Approximate values from a learned model for known or invented materials (not first-principles results).

* Cmcm TaB(111) on P-421m BaSe3(100): ML-r2SCAN+rVV10 with HSE06 band edges (remark: this method failed a lab check) ΦBn 1.13 eV
* Cu(110) (Fm-3m)/B6As(01-12) (R-3m): ML-r2SCAN+rVV10 with HSE06 band edges (remark: this method failed a lab check) ΦBn 1.50 eV
* NiMnSb(111) (F-43m)/SrNb2O6(101) (P2_1/c): ML-r2SCAN+rVV10 with HSE06 band edges (remark: this method failed a lab check) ΦBn 0.36 eV
* Bi(01-12) (R-3m)/La2SiO5(010) (P2_1/c): ML-r2SCAN+rVV10 with HSE06 band edges (remark: this method failed a lab check) ΦBn 2.98 eV
* Nb(110) (Im-3m)/Ba3As2O8(0001) (R-3m): ML-r2SCAN+rVV10 with HSE06 band edges (remark: this method failed a lab check) ΦBn 0.99 eV
* P42/mnm IrO2(100) on F-43m YPtSb(100): ML-r2SCAN+rVV10 with HSE06 band edges (remark: this method failed a lab check) ΦBn 0.83 eV
* Pm-3m ScPt(110) on P212121 GeF2(101): ML-r2SCAN+rVV10 with HSE06 band edges (remark: this method failed a lab check) ΦBn 1.99 eV
* RuAl(111) (Pm-3m)/InSe(0001) (R3m): ML-r2SCAN+rVV10 with HSE06 band edges (remark: this method failed a lab check) ΦBn 0.42 eV
* Ag2F(10-10) (P-3m1)/GaP(100) (F-43m): ML-r2SCAN+rVV10 with HSE06 band edges (remark: this method failed a lab check) ΦBn 1.82 eV
* HoTl(110) (Pm-3m)/MgSiN2(010) (Pna2_1): ML-r2SCAN+rVV10 with HSE06 band edges (remark: this method failed a lab check; 4f levels left out) ΦBn 2.69 eV
* Im-3m V(100) on Cc Cu2SiSe3(010): ML-r2SCAN+rVV10 with HSE06 band edges (remark: this method failed a lab check) ΦBn 0.53 eV
* LuIr2(111) (Fd-3m)/PbTiO3(110) (Pm-3m): ML-r2SCAN+rVV10 with HSE06 band edges (remark: this method failed a lab check) ΦBn 0.24 eV
* Ga(001) (Cmce)/SrS(100) (Fm-3m): ML-r2SCAN+rVV10 with HSE06 band edges (remark: this method failed a lab check) ΦBn 1.05 eV
* Ra(100) (Im-3m)/BN(0001) (P6_3/mmc): ML-r2SCAN+rVV10 with HSE06 band edges (remark: this method failed a lab check) ΦBn 0.61 eV
* NdS(100) (Fm-3m)/RbLaO2(0001) (R-3m): ML-r2SCAN+rVV10 with HSE06 band edges (remark: this method failed a lab check; 4f levels left out) ΦBn 4.09 eV
* Im-3m Ta(110) on F-43m BeS(110): ML-r2SCAN+rVV10 with HSE06 band edges (remark: this method failed a lab check) ΦBn 1.16 eV